Mg2Cr2O7 in P-1, #2 by ML-r2SCAN+U → Debye temperature of the mean phonon frequency 777 K
amorphous Zn59P28In13 oxide by ML-r2SCAN with HSE06's shift (remark: a learned potential made the glass; this method failed a lab check) → refractive index at 633 nm 1.810
AlRh3 in Pm-3m, #221 by ML-DFT (r2SCAN) → colour CIELAB (L*) 87.4
Gd5AuO in R3, #146 by ML-DFT (r2SCAN) → highest plasma frequency 1.58 eV